Rough figures, taken from calculations and perturbed at random

Calculations on the B_Si-F_C complex in 4H-SiC with approximate HSE06 yield a defect-pair binding energy for B_Si(-1) + F_C(+1) → B_Si–F_C(0) of 1.54 eV.
Calculations on one Ca atom in place of a host Zr atom immediately neighbouring a single Y atom replacing Zr in monoclinic ZrO2 with approximate HSE06 (remark: the host may rearrange around Ca_Zr–Y_Zr(-1); the host may rearrange around Ca_Zr(0)) yield an energy released by the reaction Ca_Zr(0) + Y_Zr(-1) → Ca_Zr–Y_Zr(-1) of 0.29 eV.
Calculations on the first-neighbour pair formed by the N vacancy and a single O atom replacing N in β-Si3N4 with approximate HSE06 yield a binding energy of the pair in charge state +2 of -0.31 eV.
Calculations on N on O's site next to interstitial Cu in α-quartz SiO2 with approximate HSE06 yield a binding energy for N_O(0) + Cu_i(+1) → N_O–Cu_i(+1) of 1.69 eV.
Calculations on the Si monovacancy as a nearest neighbour of Bi at a site normally held by Si in silicon with approximate HSE06 yield a binding energy (positive if they attract) (Bi_Si(+1) + v_Si(0) → Bi_Si–v_Si(+1)) of 1.28 eV.
Calculations on the nearest-neighbour configuration of La substituting for Hf and H at an interstitial site in hafnon, HfSiO4 with approximate HSE06 yield a complex binding energy, La_Hf(+1) + H_i(+1) → La_Hf–H_i(+2) of -0.11 eV.
With approximate HSE06, we obtain for the nearest-neighbour pair of La substituting for Al and the Ti-on-Al substitution in sapphire (Al2O3) a binding energy with pair and constituents neutral of 0.08 eV.
With approximate HSE06, we obtain for a complex of C at an O site and a Cu atom at an interstitial site in monoclinic HfO2 (remark: C_O–Cu_i(+7) may not be converged; the host may rearrange around C_O(+6); C_O(+6) may not be converged; a level of C_O–Cu_i may be missing) a binding energy when E_F lies at the host's own trapped hole's level of -3.05 eV.